Neural-network predictions (not first-principles results)

Crystal; Functional; Remark; Valence band step from the substrate to the film [eV]
LaOF (001) [P4/nmm]/BeO (112̄0) [P6₃mc], fit 2; ML-r2SCAN+rVV10 with HSE06 band edges; -; 0.67
PbTiO₃ (100) [Pm3̄m]/NiGe₃As₄ (100) [I4̄2m]; ML-r2SCAN+rVV10 with HSE06 band edges; -; -1.66
Cu₂ZnGeSe₄ (001) [I4̄2m]/GeTe (110) [Fm3̄m], fit 4; ML-r2SCAN+rVV10 with HSE06 band edges; -; -0.37
Fm-3m PbSe(111) on P4/nmm LaOF(100); ML-r2SCAN+rVV10 with HSE06 band edges; -; 2.78
BaMgF₄ (010) [Cmc2₁]/InAs (110) [F4̄3m]; ML-r2SCAN+rVV10 with HSE06 band edges; -; -5.70
Pbcn MgTe2O5(001) on P-3m1 SrMg2As2(0001); ML-r2SCAN+rVV10 with HSE06 band edges; -; -1.41
LaCuOSe (101) [P4/nmm]/Cu₃NbSe₄ (110) [P4̄3m]; ML-r2SCAN+rVV10 with HSE06 band edges; -; 0.57
MgGeP₂ (001) [I4̄2d]/GaP (110) [F4̄3m]; ML-r2SCAN+rVV10 with HSE06 band edges; -; -0.17
BaZrO₃ (110) [Pm3̄m]/AlInP₂ (001) [P4̄m2] [zincblende (100)]; ML-r2SCAN+rVV10 with HSE06 band edges; -; -2.74
ZnTiO₃ (0001) [R3̄]/AlAs (110) [F4̄3m]; ML-r2SCAN+rVV10 with HSE06 band edges; -; -2.75
Fm-3m NaCl(110) on P212121 Ag2SiO3(001); ML-r2SCAN+rVV10 with HSE06 band edges; -; -2.05
InGaZnO₄ (112̄0) [R3m]/Cu₂ZnSiS₄ (010) [Pmn2₁]; ML-r2SCAN+rVV10 with HSE06 band edges; -; -1.63
HfS₃ (001) [P2₁/m]/YAlO₃ (001) [Pnma], fit 3; ML-r2SCAN+rVV10 with HSE06 band edges; -; 0.61
LuNbO₄ (110) [C2/c]/Si₂CN₄ (100) [Aea2]; ML-r2SCAN+rVV10 with HSE06 band edges; -; -1.06
Rb₂S (110) [Fm3̄m]/SrSnO₃ (001) [Pnma]; ML-r2SCAN+rVV10 with HSE06 band edges; -; 1.46
KBr (100) [Fm3̄m]/KCuO₂ (010) [Cmcm]; ML-r2SCAN+rVV10 with HSE06 band edges; -; -1.10
SrN₆ (001) [Fddd]/BAs (111)B [F4̄3m]; ML-r2SCAN+rVV10 with HSE06 band edges; -; -2.67
BaMg₂P₂ (101̄1) [P3̄m1]/MgSe (100) [Fm3̄m]; ML-r2SCAN+rVV10 with HSE06 band edges; -; 0.61
BeSe (110) [F4̄3m]/NdOBr (001) [P4/nmm]; ML-r2SCAN+rVV10 with HSE06 band edges; 4f levels left out; 1.36
CdSe (100) [F4̄3m]/BaTiO₃ (110) [P4mm], fit 2; ML-r2SCAN+rVV10 with HSE06 band edges; -; 1.77
GeSb₂Te₄ (0001) [R3̄m]/MnPS₃ (001) [C2/m]; ML-r2SCAN+rVV10 with HSE06 band edges; -; 2.10
KMgF₃ (100) [Pm3̄m]/TiCoSb (110) [F4̄3m]; ML-r2SCAN+rVV10 with HSE06 band edges; -; -5.88
PbZrO₃ (001) [Pbam]/Cs₂S₃ (010) [Cmc2₁]; ML-r2SCAN+rVV10 with HSE06 band edges; -; -0.79
Fm-3m Rb2Se(110) on P-3m1 SnS2(0001); ML-r2SCAN+rVV10 with HSE06 band edges; -; 1.65